Estimates from a network trained on simulations for materials that may not exist (not calculations)

At the ML-r2SCAN+rVV10 level, RuH2Br6 (C2/c) shows an electron effective mass of 6.8 m0.